Approximate values from a learned model for possibly hypothetical materials.

[ML-r2SCAN] NaO6UV (P2_1/c, No. 14), neutral vacant vanadium site (Va_V), under vanadium-rich conditions: formation energy = 11.99 eV
[ML-r2SCAN+rVV10] Sn4SeS3 (P-1), neutral S vacancy, S-rich: formation energy = 2.42 eV